KAg2Cl3 [P-3m1], (11-20) surface by ML-r²SCAN+rVV10 → γ_surf 0.33 J m⁻²
SrNbF7(001) [#11], from the bulk band edges by ML-r2SCAN → ionization potential (IP) 10.17 eV
Rb3TaO3(O2) [#14], neutral missing Ta atom (v_Ta), Ta-rich chemical potentials by ML-r2SCAN → formation enthalpy 13.31 eV
amorphous As10Te43Se47 by ML-r²SCAN with HSE06's shift (remark: a learned potential made the glass; this method failed a lab check) → predicted Tauc band gap 0.81 eV
Hf4Ta8Ti15Nb3 [#123] by ML-r2SCAN → G 39.6 GPa
Zr3Cu5(010) [#2] by ML-r2SCAN → E_vac − EF 3.98 eV
Na7CaCdI11 [Pm] by ML-r2SCAN → high-frequency dielectric constant 3.32
Ti2AlN(0001) (P63/mmc)/WSi2(101) (I4/mmm) by ML-r²SCAN+rVV10 (remark: this method failed a lab check) → ideal work of separation (W_sep) 4.67 J m⁻²
Rb2TcI5Br [I4mm] by ML-r²SCAN+rVV10 → hole effective mass mp* 0.88 m₀
RbHf2(PO4)3 [#15] by ML-HSE06 → predicted bandgap 7.11 eV
K3ZnCl5(111) [#140] by ML-r2SCAN → γ_surf 0.23 J m⁻²
RbN [P21212], (100) surface by ML-r2SCAN → γ_surf 0.15 J m⁻²